ML estimates for real and hypothetical materials (not simulated directly):

compound  symmetry  theory  imaginary part of the interband dielectric function at 1 eV
Zr3Sc12In5Co15Pd4  Imma  ML-r²SCAN  34.1
Ba4Ca17Sc6Sn6  P-6  ML-r²SCAN  23.7
Al4Mg3In  R-3m  ML-r²SCAN  58
ErCo4P  F-43m  ML-r²SCAN  44.7
Mg2Ge3  Cmcm  ML-r²SCAN  21.8
HfZrLi  Cmcm  ML-r²SCAN  37.4
V2Ru3In  P-3m1  ML-r²SCAN  31.6
Ta3Rh  Pmmn  ML-r²SCAN  52.1
Hf8Zn20IrRu3  P42/mmc  ML-r²SCAN  37.6
Sc4GeSi3  Pmm2  ML-r²SCAN  21.8
ordered La3AgSe0.875S0.125  P3m1  ML-r²SCAN+rVV10  34.6
La2Mg3Al4Mn2  Cmmm  ML-r²SCAN  38.4
Al4RhCu  P4/mmm  ML-r²SCAN  28.3
Ni3Zn2Si  Cmmm  ML-r²SCAN  12.1
Hg8In  I41md  ML-r²SCAN  23.9
Ti3Pt7  C2/m  ML-r²SCAN  36.9